| Formula | Method | Remark | Formation energy relative to the pure elements [eV/atom] |
|---|---|---|---|
| amorphous Fe45Bi32Lu17Ti6 oxide | ML-r²SCAN+rVV10 | a learned potential made the glass | -2.19 |